Surrogate-model predictions

ML-predicted r²SCAN+rVV10 run on P63/mmc Lu(0001) on F-43m InSb(111)A (remark: this method failed a lab check: work of separation) finished: work of separation = 2.17 J/m²
ML-predicted r²SCAN+rVV10 run on orthorhombic FeSe2(001) on top of rhombohedral TeO3(0001) finished: work of separation = 2.33 J/m²
ML-predicted r²SCAN+rVV10 run on P42/mnm RuO2(100) on Fd-3m YPt2(110) finished: work of separation = 3.09 J/m²
ML-predicted r²SCAN+rVV10 run on cubic Co(100) on top of tetragonal ZnGeAs2(100) (remark: this method failed a lab check: work of separation) finished: work of separation = 2.72 J/m²
ML-predicted r²SCAN+rVV10 run on cubic ZrC(100) on top of cubic NiO(100) (remark: this method failed a lab check: work of separation) finished: work of separation = 1.33 J/m²
ML-predicted r²SCAN+rVV10 run on tetragonal Sn(110) on top of monoclinic TaSb2(10-1) finished: work of separation = 1.05 J/m²
ML-predicted r²SCAN+rVV10 run on Cmcm VB(010) on P63/mmc AuSn(0001) finished: work of separation = 3.47 J/m²
ML-predicted r²SCAN+rVV10 run on hexagonal Ti2InN(0001) on top of rhombohedral La4Ti3O12(0001) (remark: this method failed a lab check: work of separation) finished: work of separation = 1.93 J/m²
ML-predicted r²SCAN+rVV10 run on Pm-3m LaPd3(100) on I41/amd WB(001) finished: work of separation = 3.5 J/m²
ML-predicted r²SCAN+rVV10 run on orthorhombic NiSi(001) on top of rhombohedral RbDyO2(10-14) (remark: this method failed a lab check: work of separation) finished: work of separation = 1.41 J/m²
ML-predicted r²SCAN+rVV10 run on cubic K2O(111) on top of orthorhombic La3TaO7(110) finished: work of separation = 1.42 J/m²
ML-predicted r²SCAN+rVV10 run on Ga-terminated Ti2GaC(0001) (211 MAX structure)/Pb(111) interface (remark: this method has passed no lab check, and failed one on pairs that react) finished: work of separation = 1.29 J/m²
ML-predicted r²SCAN+rVV10 run on cubic Lu2O3(110) on top of cubic ZrO2(110) finished: work of separation = 3.18 J/m²
ML-predicted r²SCAN+rVV10 run on tetragonal Zr3Te(110) on top of cubic Ca(100) finished: work of separation = 1.84 J/m²
ML-predicted r²SCAN+rVV10 run on hexagonal Ru(10-10) on top of cubic SrF2(111) (remark: this method failed a lab check: work of separation) finished: work of separation = 0.7 J/m²
ML-predicted r²SCAN+rVV10 run on cubic CoAl2O4(111) on top of hexagonal WSe2(0001) finished: work of separation = 0.34 J/m²
ML-predicted r²SCAN+rVV10 run on cubic ZrCoBi(100) on top of cubic LuNiSb(100) finished: work of separation = 2.61 J/m²
ML-predicted r²SCAN+rVV10 run on hexagonal AlB2(0001) on top of hexagonal LaGa2(0001) finished: work of separation = 3.22 J/m²
ML-predicted r²SCAN+rVV10 run on cubic Ac(110) on top of orthorhombic ScGe(010) finished: work of separation = 1.62 J/m²
ML-predicted r²SCAN+rVV10 run on Cmcm HfSi2(010) on P-3c1 Mg4Nb2O9(0001) (remark: this method failed a lab check: work of separation) finished: work of separation = 1.17 J/m²
ML-predicted r²SCAN+rVV10 run on cubic AlP(110) on top of cubic InSb(110) finished: work of separation = 0.88 J/m²
ML-predicted r²SCAN+rVV10 run on cubic LaNi2(110) on top of cubic HoTl(100) finished: work of separation = 2.87 J/m²
ML-predicted r²SCAN+rVV10 run on tetragonal HfSiO4(101) on top of cubic SrF2(111) finished: work of separation = 1 J/m²
ML-predicted r²SCAN+rVV10 run on hexagonal LaZn5(0001) on top of tetragonal NbGa3(001) finished: work of separation = 2.8 J/m²
ML-predicted r²SCAN+rVV10 run on cubic PbS(100) on top of tetragonal AlGaAs2(100) [zincblende (110)] finished: work of separation = 0.54 J/m²
ML-predicted r²SCAN+rVV10 run on cubic Ti3AlN(110) on top of cubic ThGe(100) finished: work of separation = 3 J/m²
ML-predicted r²SCAN+rVV10 run on Pnma Ru2Si(100) on Pm-3m KZnF3(110) (remark: this method failed a lab check: work of separation) finished: work of separation = 0.92 J/m²
ML-predicted r²SCAN+rVV10 run on TaN(10-10) [P-6m2] on top of orthorhombic Cs2S(100) (remark: this method failed a lab check: work of separation) finished: work of separation = 0.56 J/m²
ML-predicted r²SCAN+rVV10 run on cubic LuMg(110) on top of cubic Au(111) finished: work of separation = 3.51 J/m²
ML-predicted r²SCAN+rVV10 run on cubic ZnAl2O4(110) on top of cubic ZnCr2O4(110) finished: work of separation = 4.42 J/m²
ML-predicted r²SCAN+rVV10 run on KCl(001) (rock salt structure)/Au(001) interface (remark: this method failed a lab check: a work of adhesion's change between two substrates) finished: work of separation = 0.42 J/m²
ML-predicted r²SCAN+rVV10 run on cubic CsCl(110) on top of tetragonal La2O2Te(103) finished: work of separation = 0.45 J/m²